# Neural-network predictions (not simulated directly)

interface of GaAs0.5Sb0.5 with In0.625Ga0.375As0.8125P0.1875, pseudomorphic on InP(001) | ML-HSE06 + SOC (remark: this method failed a lab check) | electron barrier from the first layer into the second -0.4 eV